ordered ZnSe₀.₅S₀.₅ (P4̄m2) | ML-DFT-r2SCAN | static dielectric constant 9.1
La2Zr2O5Te2 (P-4n2) | ML-DFT-r2SCAN | static dielectric constant 19.2
Ba8 La3 Nb4 O24 Sc1 (P1) | ML-DFT-r2SCAN | static dielectric constant 48.1
Cs1 Hg1 S3 Sn1 (C2/m) | ML-r2SCAN and r2SCAN+rVV10 | static dielectric constant 10.1
O6 Pb2 Ru1 Sm1 (Fm3̄m) | ML-r2SCAN and HSE06 | static dielectric constant 81
Fe6 O7 (P1) | ML-r2SCAN+U and HSE06 | static dielectric constant 19.2
Sr2Ca2BiSbO (I4mm) | ML-r2SCAN and r2SCAN+rVV10 | static dielectric constant 17.9
Au3 Ca8 Ge1 Sb7 (P2₁) | ML-DFT-r2SCAN | static dielectric constant 23.3
Ba1 Hf4 O14 Pb1 W1 (P1) | ML-DFT-r2SCAN | static dielectric constant 26.2
YCdSnSbO7 (Imma) | ML-r2SCANh | static dielectric constant 17.4
La4Nd2Zn3Ru3O18 (R3c) | ML-r2SCAN+U and HSE06 | static dielectric constant 26.5
Dy1 Na1 Te2 (P1̄) | ML-r2SCAN and r2SCAN+rVV10 | static dielectric constant 14.4
Cl1 Cs1 O2 S1 (Pnma) | ML-DFT-r2SCAN | static dielectric constant 6.23
Ni1 O2 Pb1 (P1) | ML-r2SCAN+U and HSE06 | static dielectric constant 22.9
LiHCO3 (P21/c) | ML-r2SCAN and r2SCAN+rVV10 | static dielectric constant 4.91
RhRuF6 (R-3) | ML-r2SCAN and HSE06 | static dielectric constant 5.65
F13 Na5 Zr2 (C2/m) | ML-DFT-r2SCAN | static dielectric constant 7.2
Al4 N8 Ni1 Si2 Zn1 (C2) | ML-DFT-r2SCAN | static dielectric constant 9.6
Cl3 Cs2 Li1 (Cmcm) | ML-r2SCAN and r2SCAN+rVV10 | static dielectric constant 6.15
Al17 Cu6 Ga3 O36 Zn3 (P2₁) | ML-DFT-r2SCAN | static dielectric constant 9.8
Co1 F6 Na1 Rb2 (Immm) | ML-r2SCAN+U and HSE06 | static dielectric constant 6.43
Cu1 Mg1 O8 W2 (P1̄) | ML-DFT-r2SCAN | static dielectric constant 14.9
Cu1 S3 Sr1 Y1 (Cmcm) | ML-r2SCAN and r2SCAN+rVV10 | static dielectric constant 13.9
ordered Mg₄MnTe₀.₅Se₀.₅S₄ (Pc) | ML-r2SCAN+rVV10 and HSE06 | static dielectric constant 6.8